# Output of a DFT surrogate for known or invented materials (not simulated directly)

Formula & Space group & Case & Functional & Remark & Result \\
\hline
Cs2K4ScP2Rh & Cmcm & (023) surface & ML-r²SCAN & - & E_vac − EF 1.80 eV \\
Zn0.375Cd0.625S0.0625Se0.9375/InxAl1−xAs (x = 0.5625) grown on GaSb(001) & - & - & ML-HSE06+SOC & this method failed a lab check & ΔEv (Zn0.375Cd0.625S0.0625Se0.9375 relative to In0.5625Al0.4375As) -0.63 eV \\
beta-W & - & dilute Hf impurity & ML-r²SCAN & - & solution energy E_sol (elemental solute reference) 0.24 eV \\
HfN (100) (Fm-3m) deposited on Ca2Ge (100) (Pnma) & - & - & ML-r2SCAN+rVV10 with HSE06 band edges & this method failed a lab check & n-type Schottky barrier height 0.24 eV \\